This document contains no calculations or measurements, only machine-learned estimates of what each named method would give. Some random noise has been added.

According to ML-estimated hybrid DFT (HSE06), the pairing energy (positive = bound) for neutral pair from neutral constituents for a vacancy of Ge next to interstitial vanadium in zinc-blende SiGe (F-43m, an ordered alloy) equals 2.92 eV.
We consider the Mo(110)/Mo₂N(001) (anti-anatase structure) stack with an amount of Cl equivalent to 0.62 ML between the layers (remark: this method has passed no lab check, and failed one on pairs that react), for which the ML-estimated r²SCAN+rVV10 interfacial work of separation is 1.0 J/m^2.
For Cl at an interstitial site adjacent to Ta at an interstitial site in 4H-SiC (P63mc), we find the ML-estimated hybrid DFT (HSE06) binding energy (positive if they attract) (between neutral defects) to be 1.99 eV.
Property: relaxed separation work (lower of the values for leaving the impurity on the film or on the substrate); system: an overlayer of Cu(001) on C-terminated WC(0001) (tungsten carbide structure) with H at an areal density of 4.9 nm^-2 at the buried interface (remark: not checked against measurements); ML-estimated DFT (r2SCAN) value: about 2.66 J/m^2.
We consider the dopant-decorated vacancy BeZn3V in diamond cubic Si (Fd-3m), for which the ML-estimated hybrid DFT (HSE06) total binding energy (fully separated minus clustered, neutral charge states throughout) is 6.77 eV.
